Calculated results with some random noise added

approximate HSE06 predicts that the W–H complex (W_{Hf}–Hᵢ) in monoclinic HfO₂ (remark: some electrons of W_Hf–H_i(-2) may be the host's own) has a (-/2-) thermodynamic transition level above the valence band edge of 5.03 eV.